These calculated values have been blurred a little, so none is exact

[approximate hybrid DFT (HSE06)] sinoite (Si2N2O), (F(O) + P(Si)) complex (remark: the host may rearrange around F_O(0)): association energy (neutral defects, energy released on pairing) = 3.94 eV
[approximate hybrid DFT (HSE06)] bixbyite In2O3 (space group Ia-3, No. 206), (Ti(In) + Zn(In)) complex: association energy (Fermi level at the conduction band minimum, energy released on pairing) = 0.49 eV